Surrogate-model predictions

compound  method  remark  work of separation [J/m²]
Pt3Sn (111) on Sn-ended orthorhombic perovskite-type SrSnO3 (010)  ML-predicted r²SCAN+rVV10  this method failed a lab check: a work of adhesion's change between two substrates  1.7
Al (111) (Fm-3m) on top of Y5Ge3 (0001) (P6_3/mcm)  ML-predicted r²SCAN+rVV10  -  1.9
F-43m BP(110) on Pnma Ca3SiO(100)  ML-predicted r²SCAN+rVV10  -  1.2
Ce (001) on TiSi2 (111) (C49 type)  ML-predicted r²SCAN+rVV10  this method has passed no lab check, and failed one on pairs that react  3
InP (100) (F-43m) on top of ScF3 (100) (Pm-3m)  ML-predicted r²SCAN+rVV10  -  1
Rh2P (111) (Fm-3m) on top of ScPt3 (111) (Pm-3m)  ML-predicted r²SCAN+rVV10  -  3
GeO2 (10-10) (P3_121) on top of ScAl3N4 (010) (Cm) [wurtzite (11-20)]  ML-predicted r²SCAN+rVV10  -  3.3
Ta2Se (001) (P4/nmm) on top of AlInN2 (010) (Pmc2_1) [wurtzite (10-10)]  ML-predicted r²SCAN+rVV10  this method failed a lab check: work of separation  0.6
Al (001) on MnP-type NiSi (011)  ML-predicted r²SCAN+rVV10  this method has passed no lab check, and failed one on pairs that react  2.4
NaCl (110) (Fm-3m) on top of BeTe (110) (F-43m)  ML-predicted r²SCAN+rVV10  -  0.7
PdP2O6 (010) (Pmna) on top of SrCl2 (110) (Fm-3m)  ML-predicted r²SCAN+rVV10  -  0.3
LuPd (100) (Pm-3m) on top of YPt3 (111) (Pm-3m)  ML-predicted r²SCAN+rVV10  -  3.8
YCu5 (10-10) (P6/mmm) on top of ZnO (11-20) (P6_3mc)  ML-predicted r²SCAN+rVV10  this method failed a lab check: work of separation  2.4
Ti5Si3 (10-10) (P6_3/mcm) on top of Ta (100) (Im-3m)  ML-predicted r²SCAN+rVV10  -  4.2
P4/mmm FePd(101) on P63/mmc BN(0001)  ML-predicted r²SCAN+rVV10  this method failed a lab check: work of separation  0.4
Ho (0001) (P6_3/mmc) on top of Sr3SiO5 (101) (P4/ncc)  ML-predicted r²SCAN+rVV10  this method failed a lab check: work of separation  1.9
Sr2Nb2O7 (010) (Cmc2_1) on top of BaZnO2 (01-12) (P3_121)  ML-predicted r²SCAN+rVV10  -  1
Hf2Te (001) (C2/m) on top of ZrB2 (10-11) (P6/mmm)  ML-predicted r²SCAN+rVV10  -  1.8
LaAsTe (001) (Pnma) on top of Th2N2Te (102) (I4/mmm)  ML-predicted r²SCAN+rVV10  -  1.1
ScAuSn (110) (F-43m) on top of CdZnTe2 (100) (P-4m2) [zincblende (110)]  ML-predicted r²SCAN+rVV10  -  1.5
Fm-3m NbC(100) on Fm-3m InTe(111)  ML-predicted r²SCAN+rVV10  -  0.9
R-3m PtTe(0001) on Pm-3m SrTiO3(110)  ML-predicted r²SCAN+rVV10  this method failed a lab check: work of separation  0.4
Im-3m Li(110) on Pca21 HfO2(110)  ML-predicted r²SCAN+rVV10  this method failed a lab check: work of separation  1.7
YPt3 (110) (Pm-3m) on top of AgI (110) (F-43m)  ML-predicted r²SCAN+rVV10  this method failed a lab check: work of separation  1.6
BaAg2 (011) (Imma) on top of LaMg3 (111) (Fm-3m)  ML-predicted r²SCAN+rVV10  -  1.4
MgAu (100) (Pm-3m) on top of ZrO2 (110) (P2_1/c)  ML-predicted r²SCAN+rVV10  this method failed a lab check: work of separation  1.4
NaScO2 (0001) (R-3m) on top of Sr3V2O8 (0001) (R-3m)  ML-predicted r²SCAN+rVV10  -  1.6
AgScO2 (01-12) (R-3m) on top of SiC (100) (F-43m)  ML-predicted r²SCAN+rVV10  -  2.6
CaSnO3 (001) (Pnma) on top of Rb2Se (110) (Fm-3m)  ML-predicted r²SCAN+rVV10  -  0.9
Pm-3m Sc3InN(100) on Pm-3m SrTl(100)  ML-predicted r²SCAN+rVV10  -  1.9
Ir (110) (Fm-3m) on top of Rb2S (110) (Fm-3m)  ML-predicted r²SCAN+rVV10  this method failed a lab check: work of separation  1.6
LaYO3 (100) (Pnma) on top of LaLuO3 (100) (Pnma)  ML-predicted r²SCAN+rVV10  -  2.7